Surrogate-model predictions

With ML-predicted hybrid DFT (HSE06), we obtain for a gallium vacancy next to a chlorine interstitial defect (V_Ga–Cl_i) in GaN an E_bind (neutral defects, > 0 is attractive) of 4.53 eV.
Calculations on a fluorine interstitial defect next to a nickel interstitial defect (F_i–Ni_i) in 3C-SiC (space group F-43m, No. 216) with surrogate hybrid DFT (HSE06) yield an E_bind (F_i¹⁺ + Ni_i⁰ ⇌ (F_i–Ni_i)¹⁺, > 0 is attractive) of 1.09 eV.
With estimated hybrid DFT (HSE06), we obtain for germanium substituting for zinc next to sodium substituting for zinc (GeZn–NaZn) in ZnO an E_bind (Ge_Zn²⁺ + Na_Zn¹⁻ ⇌ (Ge_Zn–Na_Zn)¹⁺, > 0 is attractive) of 1.11 eV.
With ML-estimated hybrid DFT (HSE06), we obtain for germanium substituting for aluminum next to tin substituting for aluminum (GeAl–SnAl) in alpha-Al2O3 (space group R-3c, No. 167) an E_bind (Ge_Al¹⁻ + Sn_Al¹⁺ ⇌ (Ge_Al–Sn_Al)⁰, > 0 is attractive) of 0.77 eV.
With ML-hybrid DFT (HSE06), we obtain for a hafnium vacancy next to a copper interstitial defect (V_Hf–Cu_i) in m-HfO2 an E_bind (V_Hf⁰ + Cu_i²⁺ ⇌ (V_Hf–Cu_i)²⁺, > 0 is attractive) of 1.86 eV.
Calculations on a substitutional arsenic dopant next to a copper interstitial defect (As_Si–Cu_i) in Si with ML-predicted hybrid DFT (HSE06) yield an E_bind (As_Si¹⁺ + Cu_i⁰ + e⁻ ⇌ (As_Si–Cu_i)⁰, > 0 is attractive) of 0.43 eV.
With ML-hybrid DFT (HSE06), we obtain for hafnium substituting for gallium next to a manganese interstitial defect (Hf_Ga–Mn_i) in beta-Ga2O3 an E_bind (Hf_Ga¹⁺ + Mn_i²⁺ ⇌ (Hf_Ga–Mn_i)³⁺, > 0 is attractive) of -0.89 eV.
Calculations on indium substituting for hafnium next to lanthanum substituting for hafnium (InHf–LaHf) in ordered Hf0.5Zr0.5O2 (space group Pc, No. 7) (an ordered alloy) with ML-estimated hybrid DFT (HSE06) yield an E_bind (In_Hf¹⁻ + La_Hf¹⁻ ⇌ (In_Hf–La_Hf)²⁻, > 0 is attractive) of -0.11 eV.
With surrogate hybrid DFT (HSE06), we obtain for yttrium substituting for silicon next to a fluorine interstitial defect (Y_Si–F_i) in α-quartz SiO2 (space group P3_221, No. 154) an E_bind (Y_Si⁰ + F_i¹⁺ ⇌ (Y_Si–F_i)¹⁺, > 0 is attractive) of 1.87 eV.
With ML-predicted hybrid DFT (HSE06), we obtain for As on N's site next to interstitial Mn in wurtzite AlN (space group P63mc) an E_bind (neutral defects, > 0 is attractive) of 0.34 eV.
With ML-hybrid DFT (HSE06), we obtain for calcium substituting for zirconium next to a chromium interstitial defect (Ca_Zr–Cr_i) in monoclinic ZrO2 (space group P2_1/c, No. 14) an E_bind (Ca_Zr²⁻ + Cr_i⁰ ⇌ (Ca_Zr–Cr_i)²⁻, > 0 is attractive) of 0.35 eV.